Surrogate-model predictions

- aluminum nitride, complex formed by a substitutional Y impurity at the Al site and a substitutional O impurity at the N site: surrogate HSE06 (remark: shallow levels aren't counted) (+1/0) thermodynamic transition level above the valence band edge 4.93 eV